# Surrogate-model predictions

formula & symmetry & case & functional & remark & result \\
\hline
Ba3In2O6 & I4/mmm & Sn on In's site & ML-DD-RSH-CAM & further charges may be stable & donor level (+1/0) above E$_v$ 3.12 eV \\
La2SiO4S & Pbcm & (100) surface, from the bulk band edges & ML-HSE06 & - & VBM depth below vacuum 6.26 eV \\
amorphous Ni81Hf19 oxide & - & - & ML-r2SCAN+rVV10 & a learned potential made the glass & volumetric mass density 6.98 g/cm3 \\
PbNaPO$_4$ & #62 & - & ML-r2SCAN & - & conduction-band effective mass 0.87 m_0 \\
Pd$_5$MgZr$_6$ & #71 & - & ML-r2SCAN & - & estimated band gap 0.00 eV \\
MgNa$_2$Br$_4$ & #65 & (1 0 0) surface, from the bulk band edges & ML-HSE06 & - & VBM depth below vacuum 7.65 eV \\
Zn-doped Ir at 650 K & - & - & ML-r2SCAN & - & intergranular segregation free energy -0.31 eV \\
non-crystalline Te$_{64}$Si$_{16}$Ge$_{14}$Sn$_6$ & - & - & ML-r2SCAN with HSE06's shift & a learned potential made the glass; this method failed a lab check & estimated Tauc optical gap 0.68 eV \\
KBaSbSnO6 & F-43m & - & ML-r2SCAN & - & formation enthalpy -2.10 eV/atom \\
MoNb/a-SiO$_2$ interface & - & - & ML-r2SCAN & a learned potential made the glass & unrelaxed work of adhesion 2.02 J m-2 \\
In$_2$IrSr & #63 & - & ML-r2SCAN & - & plasma energy 4.13 eV \\
CeNaSiS$_4$ & #2 & - & ML-HSE06+D3 & - & formation enthalpy -1.57 eV/atom \\
SnBeAsSb & #1 & - & ML-r2SCAN & - & conduction-band effective mass 0.33 m_0 \\
MgBr$_2$(0001)/Ge(110) heterointerface & - & - & ML-r2SCAN+rVV10 with HSE06 band edges & - & VBO (MgBr$_2$ − Ge) -3.35 eV \\
CuGeCl$_6$ & #2 & (1 0 $\bar{1}$) surface, from the bulk band edges & ML-r2SCAN & - & VBM depth below vacuum 7.38 eV \\
VAlSiO$_6$ & #122 & - & ML-r2SCAN & - & estimated band gap 3.19 eV \\
Ru$_2$MnMgC & #123 & - & ML-r2SCAN & - & plasma energy 3.28 eV \\
Zr$_5$Te$_4$(110)/SiC(100) [F$\bar{4}$3m] stack & - & - & ML-r2SCAN+rVV10 with HSE06 band edges & this method failed a lab check & Schottky barrier to the conduction band 0.47 eV \\
LiPo$_4$Te$_3$ & #55 & - & ML-r2SCAN+rVV10 & - & formation enthalpy -0.19 eV/atom \\
AgNi$_3$Mg$_{24}$Sr$_8$ & #164 & - & ML-r2SCAN & - & shear modulus 16.5 GPa \\
body-centered cubic vanadium metal & - & dilute limit of Au doping & ML-r2SCAN & - & E$_{sol}$ relative to the pure solute element -0.63 eV \\
DyNiSb(100)/hexagonal MoS$_2$(0001) heterointerface & - & - & ML-r2SCAN+rVV10 with HSE06 band edges & 4f levels left out & VBO (DyNiSb − MoS$_2$) 0.96 eV \\
In$_x$Ga$_{1-x}$As (x = 0.5625)/In$_{0.25}$Al$_{0.4375}$Ga$_{0.3125}$As heterostructure on In$_{0.625}$Al$_{0.375}$As(001) & - & - & ML-HSE06 + spin-orbit coupling & this method failed a lab check & CBO (In$_{0.25}$Al$_{0.4375}$Ga$_{0.3125}$As − In$_{0.5625}$Ga$_{0.4375}$As) 0.52 eV \\
Zn0.375Cd0.0625Mg0.5625S/In0.5625Ga0.4375P0.375Sb0.625 on InP(001) & - & - & ML-HSE06 + spin-orbit coupling & this method failed a lab check & VBO (Zn$_{0.375}$Cd$_{0.0625}$Mg$_{0.5625}$S − In$_{0.5625}$Ga$_{0.4375}$P$_{0.375}$Sb$_{0.625}$) -2.20 eV \\